Every entry in this file is a machine-learned estimate of what the listed functional would return, not a calculated or measured result. Some random noise has been added.

Question: For an interface between LaGe and Ge(100) containing one N atom in an interstitial position (remark: an idealized interface), what is the segregation energy (energy change on moving the dopant from inside the semiconductor to its most stable interface site) in estimated DFT-r2SCAN? Answer: -3.8 eV.
Entry for the Cr interstitial at the buried interface of Sb-covered Si(110) (remark: an idealized interface): estimated DFT-r2SCAN segregation energy per dopant atom = -0.2 eV.
For the interfacial segregation energy (energy at the preferred interface site, taking the semiconductor interior as zero) of an interface between Nb3In and Si(111) containing an extra Mo atom between lattice sites (remark: an idealized interface), estimated DFT-r2SCAN yields -2.6 eV.
Estimated DFT-r2SCAN segregation energy per dopant atom for interstitial W where C49-TiSi2 meets SiGe(110) (remark: an idealized interface): -2.3 eV.
Based on estimated DFT-r2SCAN, the dopant segregation energy for one Te atom in place of a host Si atom at the plane of contact between IrSn2 and Si(110) (remark: an idealized interface) is estimated at -2.2 eV.
Q: What is the estimated DFT-r2SCAN segregation energy (final minus initial energy as the dopant leaves the semiconductor interior for the best interface site) for Al at an interstitial site located at the Si(110)/NiB boundary (remark: an idealized interface)? A: -2.70 eV.
If estimated DFT-r2SCAN is used for the YB2/Ge(100) interface with Cr at an interstitial site (remark: an idealized interface), the resulting interfacial dopant segregation energy is -2.4 eV.
Within the estimated DFT-r2SCAN approximation, the best-site segregation energy (interface minus semiconductor interior) for an interface between Ru and Ge(110) containing Al substituting for Ge (remark: an idealized interface) takes the value -1.2 eV.
We consider a single Pd interstitial placed at the Lu-on-SiGe(100) interface (remark: an idealized interface), for which the estimated DFT-r2SCAN segregation energy (final minus initial energy as the dopant leaves the semiconductor interior for the best interface site) is about -1.84 eV.
Our estimated DFT-r2SCAN estimate of the segregation energy (best interface site versus semiconductor bulk, negative values favour pile-up) for the In-on-Si substitution at the CaSi/Si(110) interface (remark: an idealized interface) is -0.5 eV.
Estimated DFT-r2SCAN | a single Zn interstitial at the interface of Ta2Co on Si(100) (remark: an idealized interface) | segregation energy (final minus initial energy as the dopant leaves the semiconductor interior for the best interface site) | -2.3 eV
For reference, the estimated DFT-r2SCAN bulk-to-interface segregation energy for Bi on Si(100) with substitutional Te at the interface (remark: an idealized interface) is -1.8 eV.
The estimated DFT-r2SCAN segregation energy (energy change on moving the dopant from inside the semiconductor to its most stable interface site) for an extra Mn atom between lattice sites sitting between the HfMo2 film and the Si(100) surface (remark: an idealized interface) is -2.7 eV.
Going by estimated DFT-r2SCAN, the best-site segregation energy (interface minus semiconductor interior) for one Pd atom in an interstitial position at the boundary between Ge(110) and a film of Mo (remark: an idealized interface) should be -2.44 eV.
As for an interface between Ga and Si(110) containing a single Ag interstitial (remark: an idealized interface), the segregation energy (dopant energy at the best interface site minus that inside the semiconductor) with estimated DFT-r2SCAN comes out at -2.74 eV.
Going by estimated DFT-r2SCAN, the bulk-to-interface transfer energy (dopant energy at the best interface site minus that in the semiconductor) for substitutional Zn on the Si site at the junction of CrGe (FeSi type) and Si(111) (remark: an idealized interface) should be -2.3 eV.
This section concerns Sn occupying one Si site at the junction of NbAu2 and Si(100) (remark: an idealized interface), whose best-site segregation energy in estimated DFT-r2SCAN is 0.05 eV.
